In0.875Al0.125As/Ge0.96875Sn0.03125 heterojunction, (110) orientation, at the in-plane lattice constant of Ge0.9Sn0.1 by ML-HSE06 + spin-orbit coupling (remark: this method failed a lab check) -> hole barrier from the first layer into the second -0.4 eV
cubic MgAg3TeS (I2_13) by ML-HSE06+D3 -> predicted band gap 0.4 eV
monoclinic Ga2Ba3As4(110) surface (C2/c), from the bulk band edges by ML-HSE06 hybrid DFT -> ionization energy 3.4 eV
orthorhombic CuPd6Ti2 (Fmmm) by ML-r2SCAN meta-GGA -> plasma frequency 3.7 eV